ML estimates for real and hypothetical materials (not calculations)

Compound	Space group	Theory	Visible transmittance T_vis at a film thickness of 10 nm [%]
GaRuCuSi	Pmc21	ML-r²SCAN	25.2